compound; functional; remark; W_sep [J m-2]
CdAs2 (100) (I4_122)/Mg2NF (101) (I4_1/amd) interface; ML-r2SCAN+rVV10; this method failed a lab check; 0.76
Pnma GeS(100) on R-3m Bi2GeTe4(0001); ML-r2SCAN+rVV10; this method failed a lab check; 0.32